Machine-learning estimates, not calculations

tetragonal CoPt(101) with a monoclinic tantalum ditelluride (20-1) overlayer by ML-r2SCAN+rVV10 → separation work 1.3 J m⁻²
F-43m GaP(110) on Pnma GeSe(001) by ML-r2SCAN+rVV10 → separation work 0.5 J m⁻²
tetragonal TaMoN(001) with a monoclinic Ni3Sn4(001) overlayer by ML-r2SCAN+rVV10 → separation work 1.7 J m⁻²
tetragonal boron phosphate (100) with a cubic strontium sulfide (100) overlayer by ML-r2SCAN+rVV10 → separation work 0.4 J m⁻²
orthorhombic dinickel germanide (100) with a cubic iron(110) overlayer by ML-r2SCAN+rVV10 → separation work 3.7 J m⁻²
orthorhombic barium zinc fluoride (010) with a tetragonal germanium dioxide (110) overlayer by ML-r2SCAN+rVV10 → separation work 0.7 J m⁻²
Pm-3m Rb3AuO(100) on F-43m GaAs(100) by ML-r2SCAN+rVV10 → separation work 1.4 J m⁻²
I4/mcm Ba3SiO5(112) on Pm-3m K3AuO(110) by ML-r2SCAN+rVV10 → separation work 1.2 J m⁻²
Fm-3m Au(111) on I4/m CsAgO(110) by ML-r2SCAN+rVV10 (remark: this method failed a lab check: work of separation) → separation work 0.6 J m⁻²
hexagonal SrCuAs(10-10) with a tetragonal Mo3B2(110) overlayer by ML-r2SCAN+rVV10 (remark: this method failed a lab check: work of separation) → separation work 2.3 J m⁻²
silver(111) on tantalum monoboride (111) by ML-r2SCAN+rVV10 (remark: this method has passed no lab check, and failed one on pairs that react) → ideal work of separation (W_sep) 2.5 J m⁻²
zinc-blende aluminum antimonide (110) with a tetragonal silver indium selenide (110) overlayer by ML-r2SCAN+rVV10 → separation work 1.3 J m⁻²
trigonal SrMg2Sb2(0001) with a hexagonal niobium diselenide (0001) overlayer by ML-r2SCAN+rVV10 (remark: this method failed a lab check: work of separation) → separation work 0.7 J m⁻²
AgMg(110) on yttrium disilicate (110) by ML-r2SCAN+rVV10 (remark: this method failed a lab check: a work of adhesion's change between two substrates) → ideal work of separation (W_sep) 1.1 J m⁻²
fcc gold(111) with a hexagonal nickel nitride (11-21) overlayer by ML-r2SCAN+rVV10 → separation work 2.9 J m⁻²
tetragonal AlInP2(100) [zincblende (110)] with a tetragonal titanium diantimonide (101) overlayer by ML-r2SCAN+rVV10 (remark: this method failed a lab check: work of separation) → separation work 1.1 J m⁻²
WC-type molybdenum phosphide (0001) with an orthorhombic trinickel boride (010) overlayer by ML-r2SCAN+rVV10 → separation work 5.1 J m⁻²
fcc lead(100) with a marcasite-type copper diselenide (101) overlayer by ML-r2SCAN+rVV10 → separation work 0.7 J m⁻²
cubic indium phosphide (110) with a cubic niobium monoxide (100) overlayer by ML-r2SCAN+rVV10 (remark: this method failed a lab check: work of separation) → separation work 2.5 J m⁻²
foordite tin niobate (100) with a tantalum nitride (11-20) [P-6m2] overlayer by ML-r2SCAN+rVV10 (remark: this method failed a lab check: work of separation) → separation work 2.4 J m⁻²
MAX-phase Ti2AlN(0001) with a hexagonal Pt2Ge(11-21) overlayer by ML-r2SCAN+rVV10 → separation work 5.1 J m⁻²
I4/mcm Ta5Si3(101) on R-3c InF3(01-12) by ML-r2SCAN+rVV10 (remark: this method failed a lab check: work of separation) → separation work 2 J m⁻²
monoclinic CuAl(001) with a cubic BaMoO3(100) overlayer by ML-r2SCAN+rVV10 → separation work 2.7 J m⁻²
P6/mmm MgB2(10-11) on I41/amd LuPO4(100) by ML-r2SCAN+rVV10 (remark: this method failed a lab check: work of separation) → separation work 0.9 J m⁻²
tetragonal niobium arsenide (101) with a cubic ruthenium aluminide (100) overlayer by ML-r2SCAN+rVV10 → separation work 4.9 J m⁻²
cubic sodium chloride (110) with a cubic osmium monosilicide (110) overlayer by ML-r2SCAN+rVV10 → separation work 0.5 J m⁻²
cubic strontium selenide (100) with a cubic xenon(110) overlayer by ML-r2SCAN+rVV10 → separation work 0.1 J m⁻²
Ir(111) on KMgF3(110) (cubic perovskite structure) by ML-r2SCAN+rVV10 (remark: this method failed a lab check: a work of adhesion's change between two substrates) → ideal work of separation (W_sep) 0.5 J m⁻²
α-ThSiO4(110) with a monoclinic zirconium trisulfide (001) overlayer by ML-r2SCAN+rVV10 → separation work 0.3 J m⁻²
orthorhombic calcium sulfate (100) with a cubic Nb3Pt(111) overlayer by ML-r2SCAN+rVV10 (remark: this method failed a lab check: work of separation) → separation work 1 J m⁻²
orthorhombic cesium lead bromide (010) with a tetragonal molybdenum dioxide (100) overlayer by ML-r2SCAN+rVV10 (remark: this method failed a lab check: work of separation) → separation work 0.4 J m⁻²
Pa-3 PdAs2(110) on Fm-3m Ag(110) by ML-r2SCAN+rVV10 → separation work 1.7 J m⁻²